# A fitted model's guesses for possibly hypothetical materials (not first-principles results)

According to ML-GW (G₀W₀@r2SCAN), Na<sub>2</sub>ZnInF<sub>7</sub> (Imm2) has a predicted electronic band gap of 7.86 eV.
According to ML-HSE06 hybrid DFT, Cl<sub>6</sub>EuLa<sub>12</sub>N<sub>6</sub> (C2/m) has a predicted electronic band gap of 0.00 eV.
According to ML-HSE06 hybrid DFT, Sc<sub>2</sub>Pd<sub>2</sub>SbAs (Pm) has a predicted electronic band gap of 0.40 eV.
According to ML-DD-r2SCANH with spin-orbit coupling, Mn<sub>2</sub>ZrO<sub>4</sub> (P4<sub>2</sub>/mbc) has a predicted electronic band gap of 4.01 eV.
At the ML-DD-r2SCANH with spin-orbit coupling level, RbNaLi8I8Cl2 (P21/c) shows a predicted electronic band gap of 6.45 eV.
At the ML-HSE06 hybrid DFT level, ZnV<sub>3</sub>O(PO<sub>4</sub>)<sub>3</sub> (P2<sub>1</sub>/m) shows a predicted electronic band gap of 2.49 eV.
At the ML-HSE06 hybrid DFT level, Ca5TiSn4(AlO3)10 (P-1) shows a predicted electronic band gap of 5.27 eV.
At the ML-HSE06 hybrid DFT level, MgPO<sub>3</sub> (R-3) shows a predicted electronic band gap of 7.25 eV.
At the ML-HSE06 hybrid DFT level, Ba<sub>2</sub>Ge<sub>5</sub>As<sub>4</sub>Pd<sub>3</sub> (P-62m) shows a predicted electronic band gap of 0.00 eV.
According to ML-HSE06 hybrid DFT, C18H8B2N4O4 (P-1) has a predicted electronic band gap of 1.91 eV.
At the ML-HSE06 hybrid DFT level, Sr<sub>2</sub>Te<sub>2</sub>S<sub>5</sub> (P-1) shows a predicted electronic band gap of 1.03 eV.
According to ML-HSE06 hybrid DFT, Ba<sub>3</sub>Ca<sub>2</sub>Ta<sub>10</sub>O<sub>30</sub> (P2<sub>1</sub>) has a predicted electronic band gap of 4.37 eV.
At the ML-HSE06 hybrid DFT level, Be<sub>4</sub>NiO<sub>5</sub> (Cmc2<sub>1</sub>) shows a predicted electronic band gap of 4.17 eV.
According to ML-HSE06 hybrid DFT, BaCuP (Cmcm) has a predicted electronic band gap of 0.20 eV.
According to ML-HSE06 hybrid DFT, CeGeH (Pnma) has a predicted electronic band gap of 0.00 eV.
At the ML-HSE06 hybrid DFT level, Sn<sub>3</sub>AsSe<sub>2</sub> (P-3m1) shows a predicted electronic band gap of 0.00 eV.
According to an ML model of an optimally tuned hybrid with spin-orbit coupling, Al<sub>6</sub>In<sub>4</sub>Ga<sub>5</sub>As<sub>15</sub> (I-4m2) has a predicted electronic band gap of 1.46 eV.
According to ML-HSE06 hybrid DFT, Ho<sub>2</sub>UO<sub>6</sub> (P-3m1) (remark: 4f levels left out) has a predicted electronic band gap of 3.19 eV.
According to ML-HSE06 hybrid DFT, PS (Pbcn) has a predicted electronic band gap of 2.12 eV.
At the ML-HSE06 hybrid DFT level, (CH6N3)(N3O4) (P-1) shows a predicted electronic band gap of 4.04 eV.
At the ML-G0W0 with spin-orbit coupling level, Li2W4O13 (P-1) shows a predicted electronic band gap of 4.19 eV.
At the ML-HSE06 hybrid DFT level, Pa3As2PO12F6 (R3m) shows a predicted electronic band gap of 4.61 eV.
At the ML-HSE06 hybrid DFT level, AsInAl2Cl8 (P42/mcm) shows a predicted electronic band gap of 3.13 eV.
At the ML-HSE06 hybrid DFT level, BaZr<sub>3</sub>Cd<sub>2</sub>S<sub>9</sub> (I222) shows a predicted electronic band gap of 1.83 eV.